Estimates for ideal, clean interfaces

formula; functional; remark; work of separation [J/m²]
cubic LaH₂(110)/ilmenite-type CaSnO₃(101̄4) interface; ML-predicted r²SCAN+rVV10; this method failed a lab check: work of separation; 2.1
ZrSi2-type HfGe₂(010)/cubic MgAu(100) interface; ML-predicted r²SCAN+rVV10; -; 2.28
hexagonal AcCl₃(101̄0)/rhombohedral RbLaSe₂(0001) interface; ML-predicted r²SCAN+rVV10; -; 0.23
tetragonal FePt(100)/hexagonal SrAgP(0001) interface; ML-predicted r²SCAN+rVV10; this method failed a lab check: work of separation; 2.41
R-3m PtCoO2(01-12) on Pm-3m KZnF3(110); ML-predicted r²SCAN+rVV10; this method failed a lab check: work of separation; 0.75
C2/c CaGa4O7(100) on C2/m Al2O3(100); ML-predicted r²SCAN+rVV10; -; 1.53
B2 VTc(100)/tetragonal Fe₂B(101) interface; ML-predicted r²SCAN+rVV10; -; 4.92
cubic CoSi₂(111)/monoclinic Pt₃Si(111̄) interface; ML-predicted r²SCAN+rVV10; -; 3.26